ML-DFT-r2SCAN predicts that V₂Bi₂Tl₃KCl₁₀F₂ (space group P1, No. 1) has a bulk modulus B0 of 15 GPa. ML-DFT-r2SCAN gives Ti2Ga on ZnO(0001) a specific interface energy γi of -3.7 J/m2. ML-DFT-r2SCAN gives TaNi₂/ZnS(110) a specific interface energy γi of 1.2 J/m2. ML-r2SCAN+rVV10 predicts that amorphous Ge3Ag97 (remark: a learned potential made the glass) has a mass per unit volume of 8.5 g/cm3. ML-DFT-r2SCAN gives Ni₃Ca₃Li₄K₂S₉ (space group R3m, No. 160) a high-frequency dielectric constant ε∞ of 5.4. ML-DFT-r2SCAN predicts that the (010) surface of Sc₈CN₃ (space group Pnnm, No. 58) has a r²SCAN ΔE_ads(S) of -3.9 eV. ML-DFT-r2SCAN predicts that TiOs/AlN(0001) has a specific interface energy γi of 3.0 J/m2. ML-DFT-r2SCAN gives the (001) surface of TiZr₆Sc (space group P4/mmm, No. 123) a work function φ of 3.4 eV.